Values estimated by a neural network for real and hypothetical materials.

orthorhombic CaGeO<sub>3</sub> (space group Pnma), Eu replacing Ca (EuCa); ML-r²SCAN with HSE06 band edges (remark: further charges may be stable); (+/0) thermodynamic transition level below the conduction band edge: 1.1 eV
cubic InGa<sub>3</sub>N<sub>4</sub> (space group P-43m), Nd replacing Ga (NdGa); ML-r²SCAN with HSE06 band edges (remark: further charges may be stable; 4f levels left out); (+/0) thermodynamic transition level below the conduction band edge: 2.1 eV
monoclinic Ag<sub>2</sub>HgGeTe<sub>2</sub>S<sub>2</sub> (space group C2), H interstitial (H<sub>i</sub>); ML-HSE06 (remark: further charges may be stable); (+/0) thermodynamic transition level below the conduction band edge: 0.0 eV
orthorhombic SrGa<sub>2</sub>O<sub>4</sub> (space group Pnma), Pb replacing Ga (PbGa); ML-DD-RSH-CAM (remark: further charges may be stable); (+/0) thermodynamic transition level below the conduction band edge: 1.7 eV
UBi4Te6S4 (space group C2), I on Te's site; ML-r²SCAN with HSE06 band edges (remark: further charges may be stable); (+/0) thermodynamic transition level below the conduction band edge: 0.2 eV
rhombohedral AgInO<sub>2</sub> (space group R-3m), N replacing O (NO); ML-HSE06 (remark: further charges may be stable); (+/0) thermodynamic transition level below the conduction band edge: 1.5 eV
orthorhombic Bi<sub>2</sub>TiO<sub>5</sub> (space group Pnma), native O interstitial (O<sub>i</sub>); ML-r²SCAN with HSE06 band edges (remark: further charges may be stable); (+/0) thermodynamic transition level below the conduction band edge: 2.8 eV
AgGaTeSe (space group Cc), Re on Ag's site; ML-HSE06 (remark: further charges may be stable); (+/0) thermodynamic transition level below the conduction band edge: 0.4 eV
trigonal AlAsO<sub>4</sub> (space group P3<sub>1</sub>21), Cl replacing O (ClO); ML-HSE06 (remark: further charges may be stable); (+/0) thermodynamic transition level below the conduction band edge: 2.4 eV
tetragonal CdSiN<sub>2</sub> (space group I-42d), N-on-Si antisite defect (NSi); ML-HSE06 (remark: further charges may be stable); (+/0) thermodynamic transition level below the conduction band edge: 0.8 eV
monoclinic YGaAlN<sub>3</sub> (space group Cc), Mg replacing Y (MgY); ML-DD-RSH-CAM (remark: further charges may be stable); (+/0) thermodynamic transition level below the conduction band edge: 3.8 eV
Cd3MgS4 (space group P-43m), Zn on Cd's site; ML-HSE06 (remark: further charges may be stable); (+/0) thermodynamic transition level below the conduction band edge: 2.7 eV
monoclinic Cu<sub>2</sub>In<sub>2</sub>Te<sub>3</sub>S (space group C2), Ti replacing Cu (TiCu); ML-HSE06 (remark: further charges may be stable); (+/0) thermodynamic transition level below the conduction band edge: 0.0 eV
Ba2Fe2(Ga2O5)(GaO3)2 (space group C2/c), N on O's site; ML-HSE06 (remark: further charges may be stable); (+/0) thermodynamic transition level below the conduction band edge: 3.3 eV
monoclinic Ba<sub>3</sub>As<sub>14</sub> (space group P2<sub>1</sub>/c), Cr replacing As (CrAs); ML-r²SCAN+rVV10 with HSE06 band edges (remark: further charges may be stable); (+/0) thermodynamic transition level below the conduction band edge: 1.4 eV
Sr2RhPaO6 (space group I4/m), W on Pa's site; ML-HSE06 (remark: further charges may be stable); (+/0) thermodynamic transition level below the conduction band edge: 1.0 eV
monoclinic SiSeS (space group P2<sub>1</sub>/c), P replacing Si (PSi); ML-r²SCAN+rVV10 with HSE06 band edges (remark: further charges may be stable); (+/0) thermodynamic transition level below the conduction band edge: 1.8 eV
trigonal CaCu<sub>2</sub>GeS<sub>4</sub> (space group P3<sub>1</sub>21), As replacing Ge (AsGe); ML-r²SCAN with HSE06 band edges (remark: further charges may be stable); (+/0) thermodynamic transition level below the conduction band edge: 1.2 eV
LiAsF6 (space group R-3), interstitial H; ML-HSE06 (remark: further charges may be stable); (+/0) thermodynamic transition level below the conduction band edge: 2.9 eV
CdCa3Se4 (space group Pmn21), Se on Ca's site; ML-HSE06 (remark: further charges may be stable); (+/0) thermodynamic transition level below the conduction band edge: 2.4 eV
monoclinic Cu<sub>2</sub>CdGeSe<sub>3</sub>S (space group Cm), In replacing Cd (InCd); ML-r²SCAN with HSE06 band edges (remark: further charges may be stable); (+/0) thermodynamic transition level below the conduction band edge: 0.0 eV
CaSO4 (space group Pnma), interstitial H; ML-r²SCAN with HSE06 band edges (remark: further charges may be stable); (+/0) thermodynamic transition level below the conduction band edge: 3.9 eV
Li3SmSb2 (space group P-3m1), interstitial Sm; ML-r²SCAN with HSE06 band edges (remark: further charges may be stable; 4f levels left out); (+/0) thermodynamic transition level below the conduction band edge: 0.0 eV
monoclinic CaBi<sub>2</sub>ZrS<sub>6</sub> (space group C2/m), S-on-Ca antisite defect (SCa); ML-HSE06 (remark: further charges may be stable); (+/0) thermodynamic transition level below the conduction band edge: 1.4 eV
monoclinic AgMg<sub>2</sub>YSe<sub>4</sub> (space group Cm), Y-on-Mg antisite defect (YMg); ML-HSE06 (remark: further charges may be stable); (+/0) thermodynamic transition level below the conduction band edge: 0.0 eV
Mg2HfS4 (space group P4122), interstitial H; ML-HSE06 (remark: further charges may be stable); (+/0) thermodynamic transition level below the conduction band edge: 0.4 eV
tetragonal BeAl<sub>2</sub>SnP<sub>4</sub> (space group I-4), Be-on-P antisite defect (BeP); ML-DD-RSH-CAM (remark: further charges may be stable); (+/0) thermodynamic transition level below the conduction band edge: 1.3 eV
orthorhombic TeO<sub>2</sub> (space group Fdd2), I replacing O (IO); ML-HSE06 (remark: further charges may be stable); (+/0) thermodynamic transition level below the conduction band edge: 1.6 eV
GaTaO4 (space group C2/m), Ta on Ga's site; ML-HSE06 (remark: further charges may be stable); (+/0) thermodynamic transition level below the conduction band edge: 0.9 eV
tetragonal NbO<sub>2</sub> (space group I4<sub>1</sub>/a), I replacing O (IO); ML-r²SCAN with HSE06 band edges (remark: further charges may be stable); (+/0) thermodynamic transition level below the conduction band edge: 0.2 eV
K2SnSi3O9 (space group P63/m), V on Sn's site; ML-DD-RSH-CAM (remark: further charges may be stable); (+/0) thermodynamic transition level below the conduction band edge: 4.4 eV
Ca3YZrSc3O11 (space group C2/m), Ti on Zr's site; ML-r²SCAN with HSE06 band edges (remark: further charges may be stable); (+/0) thermodynamic transition level below the conduction band edge: 4.6 eV